Machine-learning estimates, not calculations

Within estimated r2SCAN+rVV10, HgCdO2 (11-1) (C2/m) covered by Tc (10-11) (P63/mmc) (remark: this method failed a lab check: work of separation) is found to have a work of separation per unit area of 2.88 J/m².
Within estimated r2SCAN+rVV10, GeO2 (110) (P42/mnm) covered by PtSb (10-10) (P63/mmc) (remark: this method failed a lab check: work of separation) is found to have a work of separation per unit area of 0.52 J/m².
Pnma NdScO3(100) on R-3 CaSnO3(10-14) was studied in estimated r2SCAN+rVV10, where its work of separation per unit area equals 2.26 J/m².
Bi3Se4 (0001) (R-3m) covered by PaIr3 (111) (Pm-3m) was studied in estimated r2SCAN+rVV10, where its work of separation per unit area equals 2.1 J/m².
BeSe (110) (F-43m) covered by Na (110) (Im-3m) was studied in estimated r2SCAN+rVV10 (remark: this method failed a lab check: work of separation), where its work of separation per unit area equals 0.5 J/m².
Within estimated r2SCAN+rVV10, CoAl(110) on MgO(110) (rock salt structure) (remark: this method failed a lab check: a work of adhesion's change between two substrates) is found to have an interface separation energy of 2.08 J/m².
Within estimated r2SCAN+rVV10, Pm-3m KZnF3(100) on I-42d MgGeAs2(001) is found to have a work of separation per unit area of 1.29 J/m².
Within estimated r2SCAN+rVV10, Pnma Ru2Si(010) on I4/m Zr5Te4(110) is found to have a work of separation per unit area of 2.04 J/m².
Nb5Ge3 (110) (I4/mcm) covered by LaZn (110) (Pm-3m) was studied in estimated r2SCAN+rVV10, where its work of separation per unit area equals 2.88 J/m².
Within estimated r2SCAN+rVV10, Na3OCl (100) (Pm-3m) covered by TiRu (110) (Pm-3m) (remark: this method failed a lab check: work of separation) is found to have a work of separation per unit area of 1.96 J/m².
CuInTe2 (110) (I-42d) covered by VB (010) (Cmcm) was studied in estimated r2SCAN+rVV10 (remark: this method failed a lab check: work of separation), where its work of separation per unit area equals 2.44 J/m².
Within estimated r2SCAN+rVV10, I4/mmm HfH2(101) on I4/mcm W2B(001) is found to have a work of separation per unit area of 4.12 J/m².
SrAl4O7 (110) (C2/c) covered by Li (110) (Im-3m) was studied in estimated r2SCAN+rVV10 (remark: this method failed a lab check: work of separation), where its work of separation per unit area equals 1.76 J/m².
MgGeP2 (110) (I-42d) covered by YP (100) (Fm-3m) was studied in estimated r2SCAN+rVV10 (remark: this method failed a lab check: work of separation), where its work of separation per unit area equals 0.94 J/m².
Within estimated r2SCAN+rVV10, P4/mmm NbIr(100) on Pnma SrSnO3(001) (remark: this method failed a lab check: work of separation) is found to have a work of separation per unit area of 3.47 J/m².
Within estimated r2SCAN+rVV10, NbAs (001) (I41md) covered by CrB4 (101) (Pnnm) is found to have a work of separation per unit area of 4.34 J/m².
Fm-3m LaSe(100) on R-3m CaGa2As2(11-20) was studied in estimated r2SCAN+rVV10 (remark: this method failed a lab check: work of separation), where its work of separation per unit area equals 1.17 J/m².
Within estimated r2SCAN+rVV10, P6/mmm LaCu2(0001) on P63/mmc Ti3Al(10-10) is found to have a work of separation per unit area of 3.43 J/m².
Ga (010)/BaF2 (110) was studied in estimated r2SCAN+rVV10 (remark: this method failed a lab check: a work of adhesion's change between two substrates), where its interface separation energy equals 0.4 J/m².
BaAg2 (011) (Imma) covered by YSb (100) (Fm-3m) was studied in estimated r2SCAN+rVV10, where its work of separation per unit area equals 0.88 J/m².
Within estimated r2SCAN+rVV10, Ca2Ta2O7 (100) (Fd-3m) covered by WC (10-10) (P-6m2) (remark: this method failed a lab check: work of separation) is found to have a work of separation per unit area of 1.09 J/m².
Ga2O3 (100) (C2/m) covered by Ti2C (100) (Fd-3m) was studied in estimated r2SCAN+rVV10 (remark: this method failed a lab check: work of separation), where its work of separation per unit area equals 2.63 J/m².
Fm-3m Pb(111) on Im-3m Li(100) was studied in estimated r2SCAN+rVV10, where its work of separation per unit area equals 1.31 J/m².
Within estimated r2SCAN+rVV10, Fm-3m Rh2P(111) on R-3m PdCoO2(01-12) is found to have a work of separation per unit area of 1.88 J/m².
Within estimated r2SCAN+rVV10, RuSi (100) (P213) covered by Co (111) (Fm-3m) (remark: this method failed a lab check: work of separation) is found to have a work of separation per unit area of 3.8 J/m².
Within estimated r2SCAN+rVV10, NbRuSb (100) (F-43m) covered by TaN (100) (Fm-3m) (remark: this method failed a lab check: work of separation) is found to have a work of separation per unit area of 2.38 J/m².
Nb3Si (100) (P42/n) covered by Ta2Si (101) (I4/mcm) was studied in estimated r2SCAN+rVV10, where its work of separation per unit area equals 4.11 J/m².
Cu2CdSiTe4 (110) (I-42m) covered by Ag (111) (Fm-3m) was studied in estimated r2SCAN+rVV10 (remark: this method failed a lab check: work of separation), where its work of separation per unit area equals 0.84 J/m².
Within estimated r2SCAN+rVV10, Tc (0001) (P63/mmc) covered by Mo5Si3 (110) (I4/mcm) is found to have a work of separation per unit area of 4.97 J/m².
Within estimated r2SCAN+rVV10, ZrRh3 (100) (Pm-3m) covered by CoSi2 (110) (Fm-3m) is found to have a work of separation per unit area of 4.53 J/m².
LaAsTe (100) (Pnma) covered by W (110) (Im-3m) was studied in estimated r2SCAN+rVV10 (remark: this method failed a lab check: work of separation), where its work of separation per unit area equals 2.09 J/m².
Within estimated r2SCAN+rVV10, InGaP2 (112) (P-4m2) [zincblende (110)] covered by Pt (111) (Fm-3m) (remark: this method failed a lab check: work of separation) is found to have a work of separation per unit area of 2.86 J/m².